Ca2HfO4 (space group Pbam), interstitial Ca, in the growth that favours it most / ML-r²SCAN with HSE06 band edges (remark: further charges may be stable) / E_form (E_F at midgap): 1.1 eV
Zr7Ba2O16 (space group R-3), Ba antisite on the Zr site, in the growth that favours it most / ML-r²SCAN with HSE06 band edges (remark: further charges may be stable) / E_form (E_F at midgap): 2.6 eV
YNbO4 (space group I41/a), Tm on Y's site, in the growth that favours it most / ML-r²SCAN with HSE06 band edges (remark: further charges may be stable) / E_form (E_F at midgap): 0.1 eV
YB3S6 (space group Ibam), Y vacancy, in the growth that favours it most / ML-r²SCAN with HSE06 band edges (remark: further charges may be stable) / E_form (E_F at midgap): 1.7 eV
Ta2MgSr3O9 (space group P6_3/mmc), Al at the Mg position, in the growth that favours it most / ML-r²SCAN with HSE06 band edges (remark: further charges may be stable) / E_form (E_F at midgap): -1.2 eV
ZnBeTe2 (space group R3m), Mg at the Be position, in the growth that favours it most / ML-r²SCAN+rVV10 with HSE06 band edges (remark: further charges may be stable) / E_form (E_F at midgap): 0.3 eV
Ag3RbS2 (space group C2/m), Tb at the Ag position, in the growth that favours it most / ML-r²SCAN with HSE06 band edges (remark: further charges may be stable) / E_form (E_F at midgap): 1.6 eV
AsTeSe2 (space group R3c), Te interstitial, in the growth that favours it most / ML-r²SCAN+rVV10 with HSE06 band edges (remark: further charges may be stable) / E_form (E_F at midgap): 1.1 eV
InAs (space group F-43m), In antisite on the As site, in the growth that favours it most / ML-r²SCAN+rVV10 with HSE06 band edges (remark: further charges may be stable) / E_form (E_F at midgap): 1.7 eV
SrSeO3 (space group P2_1/m), Si at the Sr position, in the growth that favours it most / ML-r²SCAN with HSE06 band edges (remark: further charges may be stable) / E_form (E_F at midgap): 3.8 eV
ordered Hg0.4Cd0.4Zn0.2Se (space group C2), Se antisite on the Cd site, in the growth that favours it most / ML-r²SCAN with HSE06 band edges (remark: further charges may be stable) / E_form (E_F at midgap): 1.3 eV
perovskite HfCaS3, Se at the S position, in the growth that favours it most / ML-r²SCAN with HSE06 band edges (remark: further charges may be stable) / E_form (E_F at midgap): 0.3 eV
BeCl2 (space group Ibam), S at the Cl position, in the growth that favours it most / ML-r²SCAN+rVV10 with HSE06 band edges (remark: further charges may be stable) / E_form (E_F at midgap): 1.2 eV
Cu2InAlTe4 (space group I-42m), Cu vacancy, in the growth that favours it most / ML-r²SCAN+rVV10 with HSE06 band edges (remark: further charges may be stable) / E_form (E_F at midgap): -0.1 eV
Ga7AlSb8 (space group F-43m), interstitial Sb, in the growth that favours it most / ML-r²SCAN+rVV10 with HSE06 band edges (remark: further charges may be stable) / E_form (E_F at midgap): 3.4 eV
DyAl7O8F8 (space group P-1), Br on O's site / an ML model of the study of a defect (r²SCAN, against HSE06's band edges) (remark: further charges may be stable) / defect formation energy at mid-gap under the most favorable growth conditions: 2.5 eV
ordered Mg0.4Cd0.6Se (space group I-4m2), N at the Se position, in the growth that favours it most / ML-r²SCAN+rVV10 with HSE06 band edges (remark: further charges may be stable) / E_form (E_F at midgap): 2.4 eV
ordered AlAs0.5P0.5 (space group P-4m2), N interstitial / an ML model of the study of a defect (r²SCAN, against HSE06's band edges) (remark: further charges may be stable) / defect formation energy at mid-gap under the most favorable growth conditions: 3.4 eV
GaZn3AgS5 (space group P1), In at the S position / an ML model of the study of a defect (r²SCAN, against HSE06's band edges) (remark: further charges may be stable) / defect formation energy at mid-gap under the most favorable growth conditions: 3.4 eV
stannite InZn2CuSe4, Nd at the In position, in the growth that favours it most / ML-r²SCAN with HSE06 band edges (remark: further charges may be stable) / E_form (E_F at midgap): 1.5 eV
Mg3Te2S (space group Cc), Mg vacancy, in the growth that favours it most / ML-r²SCAN with HSE06 band edges (remark: further charges may be stable) / E_form (E_F at midgap): 1.7 eV
Pr2Te3O9 (space group P2_1/c), Zn interstitial, in the growth that favours it most / ML-r²SCAN with HSE06 band edges (remark: further charges may be stable) / E_form (E_F at midgap): 2.1 eV
BeCu2GeS4 (space group Pmn2_1), Be antisite on the Cu site, in the growth that favours it most / ML-r²SCAN with HSE06 band edges (remark: further charges may be stable) / E_form (E_F at midgap): 0.9 eV
MgO (space group Fm-3m), Cl on O's site, in the growth that favours it most / ML-r²SCAN with HSE06 band edges (remark: further charges may be stable) / E_form (E_F at midgap): 1.8 eV